Estimates, from a fitted model

# ML-estimated band gap [eV]; ML-estimated volume per atom V₀ [Å³ per atom]; ML-estimated formation enthalpy [eV/atom]; ML-estimated thermal conductivity [W/(m K)]; ML-estimated elastic modulus [GPa]
CuLiO2 | 1.15 9.6 -1.30 9.4 110
CsSn0.6Ge0.4Br3 | 1.93 38 -1.33 0.434 21
Fe(NCSe)2 | 3.00 19.0 0.22 3.82 30
Cr2SI2O11 | 2.65 13.7 -1.31 2.25 79
GaB12 | 1.89 7.8 -0.04 21.5 380
aluminium vanadate | 3.34 11.5 -2.80 4.45 180
AgCeSrS3 | 2.11 24 -1.89 1.11 74
CuHgSbS3 | 1.34 22 -0.29 0.63 47
PtSe0.2S1.8 | 0.86 18.6 -0.37 25.5 90
PrH2NO5 | 4.56 10.7 -1.57 1.37 55
Pr4S3O4 | 2.55 19.0 -3.12 3.13 110
Ca0.6Ba2.4VO4.8 | 1.66 16.4 -3.03 1.45 110
BBrSe | 3.01 26 -0.34 4.27 17
Sc3KP2S10 | 2.39 23 -1.38 1.70 49
ZrS1.94O0.06 | 1.84 22 -1.81 6.4 63
Si0.98Sn0.02Se2 | 1.81 28 -0.59 3.70 19
SnCdNa2S2Se2 | 2.29 27 -0.88 1.35 26
InP0.966V0.034 | 1.31 25 -0.33 22.0 80
ErAgTe2 | 1.23 29 -0.99 0.92 56
Nd2K2Sb2S9 | 2.06 26 -1.24 1.02 38
Na0.7Tl0.3AsSe2 | 1.70 26 -0.49 0.65 28
BaZnSn0.6Ge0.4S4 (Ama2, orthorhombic) | 3.11 26 -1.25 1.09 50
MnCeCs4O5 | 2.08 23 -2.21 0.92 45
Cs2Cl2SeO3 | 4.58 27 -1.51 0.69 14
Cu7SnSe5Ir | 0.91 18.2 -0.26 0.93 68
CuCa2TeO6 | 2.72 11.8 -2.16 3.06 150
DyLi4I3O11 | 4.18 13.7 -1.52 0.96 64
Pr2OsSe0.2S4.8 | 0.86 21 -1.63 1.37 90
Cs2NaScBr6 | 4.31 34 -2.08 0.62 25
Hg2Sr2Se5 | 1.64 28 -1.13 0.470 46
Sr5Pr8Zn4O21 | 4.48 14.4 -3.15 1.94 160
Sr3Yb4O9 (R3) | 4.40 15.0 -3.54 2.79 150